Surrogate-model predictions

Compound	Method	Remark	Interfacial work of separation [J/m^2]
P21/m MoTe2(001)/Pm-3m TiIr3(110) junction	surrogate r2SCAN+rVV10	-	1.8
Cmce P(010) on Pnnm CaBr2(110)	surrogate r2SCAN+rVV10	-	0.2
Pmmn Cu3Al(100)/Pnma PtGe(101) junction	surrogate r2SCAN+rVV10	-	2.8
Pnnm PtGe2(110) on P4/mmm SrNb4O6(001)	surrogate r2SCAN+rVV10	-	1.2
P6/mmm YGa2(11-20)/Ama2 Sr2GeSe4(100) junction	surrogate r2SCAN+rVV10	this method failed a lab check: work of separation	1
Im-3m Ta(100) on I41/a CaZnF4(001)	surrogate r2SCAN+rVV10	this method failed a lab check: work of separation	1.7
P6322 BaAl2O4(0001)/P-31m CaSb2O6(11-20) junction	surrogate r2SCAN+rVV10	-	2.3
Fm-3m Rb2TeCl6(100)/R-3c GaF3(10-14) junction	surrogate r2SCAN+rVV10	-	0.4
R-3 BaSnF6(01-12)/Pnma Ca2Si(001) junction	surrogate r2SCAN+rVV10	-	1.4
Pm-3m YMg(110)/Pnma YScO3(100) junction	surrogate r2SCAN+rVV10	this method failed a lab check: work of separation	2
Pm-3m ZrRh3(100)/I4/mcm RbN3(001) junction	surrogate r2SCAN+rVV10	this method failed a lab check: work of separation	1.2
Be(0001)/4H-structured SiC(11−20) interface	surrogate r2SCAN+rVV10	this method failed its lab check	2.5